Estimates for ideal, clean interfaces

I4/mcm Ni2B(110) on P4/mmm FePt(101)
functional: surrogate r2SCAN+rVV10
ideal work of separation: 3.6 J/m2

AlF3(10-14) (R-3c) covered by SrMg(110) (Pm-3m)
functional: surrogate r2SCAN+rVV10
remark: this method failed a lab check: work of separation
ideal work of separation: 1.1 J/m2

NiS(02-21) (R3m) covered by Na(110) (Im-3m)
functional: surrogate r2SCAN+rVV10
ideal work of separation: 1.8 J/m2

ErMg(110) (Pm-3m) covered by YMg(110) (Pm-3m)
functional: surrogate r2SCAN+rVV10
ideal work of separation: 2.2 J/m2

VN(100) (Fm-3m) covered by LuMg(100) (Pm-3m)
functional: surrogate r2SCAN+rVV10
ideal work of separation: 2.6 J/m2

TiO2(110) (P42/mnm) covered by ZrO2(110) (Fm-3m)
functional: surrogate r2SCAN+rVV10
ideal work of separation: 1.4 J/m2

GdScO3(001) (Pnma) covered by ZnSe(110) (F-43m)
functional: surrogate r2SCAN+rVV10
ideal work of separation: 1.3 J/m2

Pd(110) (Fm-3m) covered by Pb(111) (Fm-3m)
functional: surrogate r2SCAN+rVV10
ideal work of separation: 3.2 J/m2

Pnma TiB(101) on P63/mmc Ti(10-10)
functional: surrogate r2SCAN+rVV10
ideal work of separation: 5.3 J/m2

Fm-3m GdSb(100) on R-3m CaCN2(01-12)
functional: surrogate r2SCAN+rVV10
remark: this method failed a lab check: work of separation
ideal work of separation: 0.8 J/m2

Im-3m Ta(110) on R-3m RbHoSe2(0001)
functional: surrogate r2SCAN+rVV10
remark: this method failed a lab check: work of separation
ideal work of separation: 0.3 J/m2

SiSe2(010) (Ibam) covered by WSi2(001) (I4/mmm)
functional: surrogate r2SCAN+rVV10
remark: this method failed a lab check: work of separation
ideal work of separation: 0.5 J/m2